Surrogate-model predictions for real and hypothetical materials (not first-principles results):

| compound | symmetry | theory | spectral width of the indefinite-permittivity range [eV] |
|---|---|---|---|
| TiAuO | Cmcm | ML-DFT (r2SCAN) | 0.47 |
| Ti₈Ga₃Si₄As₂C₄ | Cm | ML-DFT (r2SCAN) | 0.00 |
| Zr₈Np₂Zn₆Si₄Mo₃ | P2₁/c | ML-DFT (r2SCAN) | 0.00 |
| Zr₃Zn₅ | P4/mmm | ML-DFT (r2SCAN) | 0.00 |
| AsCd₃ | P6₃/mmc | ML-DFT (r2SCAN) | 0.00 |
| Nb₁₄MoZn | P4/mmm | ML-DFT (r2SCAN) | 0.00 |
| TaW₃Mo₄ | Pmmm | ML-DFT (r2SCAN) | 0.00 |
| Rh₆PdP₄ | P6̄m2 | ML-DFT (r2SCAN) | 0.00 |
| Ca₃LaSn₂ | Pmc2₁ | ML-DFT (r2SCAN) | 0.00 |
| Ag₄Cu₁₅Hf | P4/mmm | ML-DFT (r2SCAN) | 0.00 |
| Zr3Nb6Cu4Ir2 | R-3m | ML-DFT (r2SCAN) | 0.00 |
| La₂PdCuP₂ | P6̄m2 | ML-DFT (r2SCAN) | 0.02 |
| Sc₄AuNpO | Cmcm | ML-DFT (r2SCAN) | 0.00 |
| LiCaAu₅ | I4̄m2 | ML-DFT (r2SCAN) | 0.00 |
| Ba2CaCu9 | R-3m | ML-DFT (r2SCAN) | 0.00 |
| ZrZn₁₁Al | C2/m | ML-DFT (r2SCAN) | 0.00 |